A fitted model's guesses for possibly hypothetical materials (not simulated directly).

[ML-hybrid DFT (HSE06)] Mo2HfFr2TeO12 (C2/m), neutral missing oxygen atom, O-rich: formation energy = 2.06 eV
[ML-DFT (r2SCAN)] NiMgO2 (R-3m), neutral missing magnesium atom, Mg-rich: formation energy = 7.35 eV
[ML-DFT (r2SCAN)] Ti4C3Sb (Pm-3m), neutral missing carbon atom, C-rich: formation energy = 1.07 eV
[ML-DFT (r2SCAN)] Fe2Cu4O5 (Pc), neutral missing oxygen atom, O-rich: formation energy = 3.06 eV
[ML-DFT (r2SCAN)] Y3Gd5O12 (I2_12_12_1), neutral missing yttrium atom, Y-rich: formation energy = 13.94 eV
[ML-DFT (r2SCAN)] Y13BaRb12SbS25 (P1), neutral missing sulfur atom, S-rich: formation energy = 5.10 eV
[ML-DFT (r2SCAN)] Sc3PdB (Imma), neutral B vacancy, B-rich: formation energy = 1.18 eV
[ML-DFT (r2SCAN)] CoCe2Se4 (Pc), neutral missing selenium atom, Se-rich: formation energy = 2.75 eV
[ML-DFT (r2SCAN)] Sm4N2S3 (C2/m), neutral missing nitrogen atom, N-rich: formation energy = 3.35 eV
[ML-DFT (r2SCAN)] GaZn11Ca (C2/m), neutral missing calcium atom, Ca-rich: formation energy = 2.80 eV
[ML-r2SCAN+rVV10] Pt3FeCd2Se6 (P-3m1), neutral missing selenium atom, Se-rich: formation energy = 2.42 eV
[ML-r2SCAN+rVV10] MgSrSi2P4 (I-4), neutral missing magnesium atom, Mg-rich: formation energy = 3.47 eV
[ML-DFT (r2SCAN)] Ti4ScC5 (Immm), neutral missing carbon atom, C-rich: formation energy = -0.09 eV
[ML-DFT (r2SCAN)] Mn4Co4Rh4InSb3 (P-43m), neutral Co vacancy, Co-rich: formation energy = -0.01 eV
[ML-r2SCAN+rVV10] Li2CdSnS4 (Pmn21), neutral S vacancy, S-rich: formation energy = 1.99 eV
[ML-DFT (r2SCAN)] Ra3Bi4O12 (Im-3m), neutral O vacancy, O-rich: formation energy = 1.00 eV